Approximate values from a learned model for materials that may not exist:

Q: What does ML-DFT-r2SCAN give for Th₂O(VO₄)₂ in Cmce, No. 64 (at 300 K)?
A: The κ_lat is 2.29 W/(m K).

Task: estimate the ML-DFT-r2SCAN result for CdBeTe₂ in I4̄2d, No. 122 (at 300 K).
Answer: κ_lat 6.4 W/(m K)

Task: estimate the ML-DFT-r2SCAN result for Sr₃VN₃ in Cmcm, No. 63 (at 300 K).
Answer: κ_lat 4.1 W/(m K)

Task: estimate the ML-DFT-r2SCAN result for PrBO₃ in Pmmn, No. 59 (at 300 K).
Answer: κ_lat 3.41 W/(m K)

Task: estimate the ML-r2SCAN+U result for Li2MgF6 in P21/c (at 300 K).
Answer: κ_lat 2.82 W/(m K)

Task: estimate the ML-DFT-r2SCAN result for ordered CdTe₀.₂Se₀.₈ in P3m1, No. 156 (at 300 K).
Answer: κ_lat 3.00 W/(m K)

Q: What does ML-r2SCAN+rVV10 give for Cd₃Te₂S in Cc, No. 9 (at 300 K)?
A: The κ_lat is 3.38 W/(m K).

Task: estimate the ML-r2SCAN+rVV10 result for Tl₂PbSrS₄ in C2/c, No. 15 (at 300 K).
Answer: κ_lat 0.87 W/(m K)

Q: What does ML-DFT-r2SCAN give for CaZnP14 in P42/mcm (at 300 K)?
A: The κ_lat is 1.54 W/(m K).

Task: estimate the ML-DFT-r2SCAN result for Ba₂CrGePbO₉ in Pcca, No. 54 (at 300 K).
Answer: κ_lat 1.32 W/(m K)

Task: estimate the ML-DFT-r2SCAN result for CsBO₂ in R3̄c, No. 167 (at 300 K).
Answer: κ_lat 0.60 W/(m K)

Task: estimate the ML-r2SCAN+U+rVV10 result for Cs₃V₂Br₉ in P6₃/mmc, No. 194 (at 300 K).
Answer: κ_lat 0.44 W/(m K)

Task: estimate the ML-DFT-r2SCAN result for ZrH₄ in P1̄, No. 2 (at 300 K).
Answer: κ_lat 13.2 W/(m K)

Task: estimate the ML-DFT-r2SCAN result for LiGaCl4 in Pbcn (at 300 K).
Answer: κ_lat 0.71 W/(m K)

Q: What does ML-r2SCAN+rVV10 give for ordered Ba₀.₇₅Ca₀.₂₅Te in Cmmm, No. 65 (at 300 K)?
A: The κ_lat is 4.0 W/(m K).

Task: estimate the ML-DFT-r2SCAN result for MoO₃ in P1̄, No. 2 (at 300 K).
Answer: κ_lat 5.1 W/(m K)